Approximate values from a learned model for possibly hypothetical materials (not first-principles results):

Calculations on palladium sulfide [R-3m, No. 166] with ML-DFT (r2SCAN) yield a bulk elastic modulus of 71 GPa.

Calculations on Pt6Ni3Ga2Zn4Mn3Ti6 [Pmmn, No. 59] with ML-DFT (r2SCAN) yield a bulk elastic modulus of 163 GPa.